Machine-learning estimates, not calculations

With estimated r²SCAN+rVV10, we obtain for CuPd(110) on a zircon-structured ScPO4(100) substrate (remark: this method failed a lab check: a work of adhesion's change between two substrates) a work of separation of 0.77 J/m².
With estimated r²SCAN+rVV10, we obtain for the P4/mmm PdHg(110)/P-3m1 BaMg2P2(0001) interface (remark: this method failed a lab check: work of separation) a work of separation of 1.24 J/m².
Calculations on the P-31m Ta2N(11-2-1)/I4/mmm Pa(110) interface with estimated r²SCAN+rVV10 yield a work of separation of 4.23 J/m².
With estimated r²SCAN+rVV10, we obtain for the Pm-3m MgAg(111)/R-3m RbSmS2(10-14) interface (remark: this method failed a lab check: work of separation) a work of separation of 0.93 J/m².
Calculations on the Pm-3m YZn(110)/I4/mcm W5Si3(110) interface with estimated r²SCAN+rVV10 yield a work of separation of 3.37 J/m².
Calculations on the Pm-3m SrTl(100)/Pm-3m TbHg(100) interface with estimated r²SCAN+rVV10 yield a work of separation of 2.17 J/m².
With estimated r²SCAN+rVV10, we obtain for Pnma Cr3C(010) on Pnma YAlO3(110) (remark: this method failed a lab check: work of separation) a work of separation of 2.5 J/m².
Calculations on Fm-3m LuS(100) on Pa-3 PdAs2(100) with estimated r²SCAN+rVV10 yield a work of separation of 2.08 J/m².
Calculations on La(111) on a TiO2(101) (anatase type) substrate with estimated r²SCAN+rVV10 (remark: this method failed a lab check: a work of adhesion's change between two substrates) yield a work of separation of 2 J/m².
With estimated r²SCAN+rVV10, we obtain for I4/mmm ZrH2(112) on Fd-3m ZnCr2O4(110) (remark: this method failed a lab check: work of separation) a work of separation of 2.4 J/m².
Calculations on the Pm-3m Fe4N(100)/Pna2_1 MgGeN2(010) interface with estimated r²SCAN+rVV10 (remark: this method failed a lab check: work of separation) yield a work of separation of 2.98 J/m².
With estimated r²SCAN+rVV10, we obtain for the Fm-3m CeO2(111)/Pbcn AlTaO4(010) interface a work of separation of 1.13 J/m².
With estimated r²SCAN+rVV10, we obtain for the Cmcm Nb2B3(010)/Cmc2_1 Si2N2O(110) interface (remark: this method failed a lab check: work of separation) a work of separation of 2.62 J/m².
Calculations on the Pm-3m Fe4N(100)/P6_3/mmc Mg(0001) interface with estimated r²SCAN+rVV10 yield a work of separation of 2.51 J/m².
Calculations on the Pm-3m NbRh3(100)/P4/nmm Ta2Se(001) interface with estimated r²SCAN+rVV10 yield a work of separation of 1.68 J/m².
With estimated r²SCAN+rVV10, we obtain for the Pnma HfSi(001)/C2/m Sc2Si2O7(110) interface (remark: this method failed a lab check: work of separation) a work of separation of 1.17 J/m².
With estimated r²SCAN+rVV10, we obtain for Cu(111) on a rock salt-structured KBr(001) substrate (remark: this method failed a lab check: a work of adhesion's change between two substrates) a work of separation of 0.41 J/m².
With estimated r²SCAN+rVV10, we obtain for Pnma PdGe(101) on Im-3m W(100) a work of separation of 4.28 J/m².
Calculations on the R-3m PtCoO2(01-12)/I4/mmm VNi3(112) interface with estimated r²SCAN+rVV10 yield a work of separation of 3.27 J/m².
With estimated r²SCAN+rVV10, we obtain for the R-3m AgScO2(01-12)/Fm-3m KCl(100) interface a work of separation of 0.46 J/m².
Calculations on the P6_3/mmc Hf(10-11)/Fm-3m NbC(100) interface with estimated r²SCAN+rVV10 yield a work of separation of 3.76 J/m².
Calculations on the I-42m Zr3GeO8(001)/Fm-3m YN(100) interface with estimated r²SCAN+rVV10 yield a work of separation of 1.6 J/m².
With estimated r²SCAN+rVV10, we obtain for the P6_3/mmc Hf2S(10-12)/Cmmm CdUO4(010) interface (remark: this method failed a lab check: work of separation) a work of separation of 3.71 J/m².
Calculations on P213 RhSi(100) on F-43m BeS(100) with estimated r²SCAN+rVV10 (remark: this method failed a lab check: work of separation) yield a work of separation of 1.46 J/m².